# Learned estimates of DFT results for materials that may not exist (not calculations)

[ML-r2SCAN] Ba3AuAg4 [Pmmn]: bulk elastic modulus = 32.8 GPa